For comparison, SnSe2Pb has an ML-estimated total thermal conductivity of 0.63 W/(m K).
For comparison, cubic CdCoSb (space group No. 216) has an ML-estimated total thermal conductivity of 18.8 W/(m K).
For comparison, Cr1.6CuSn0.4S4 has an ML-estimated total thermal conductivity of 1.45 W/(m K).
For comparison, Mg2Ge0.71Si0.29 has an ML-estimated total thermal conductivity of 5.5 W/(m K).
For comparison, Ba0.9Sr0.1F2 has an ML-estimated total thermal conductivity of 2.43 W/(m K).